Estimates for ideal, clean interfaces

crystal; functional; work of separation [J/m²]
Nb₃Ge(100) on VRh₃(110); ML-r²SCAN+rVV10; 5.41
P6/mmm YSi2(10-10) on Pm-3m Pd3Sn(100); ML-r²SCAN+rVV10; 4.69
Ti₈C₅(011̄2) on NbPd₃(001); ML-r²SCAN+rVV10; 3.86
Fm-3m LaSe(100) on Pm-3m TiRu(110); ML-r²SCAN+rVV10; 2.33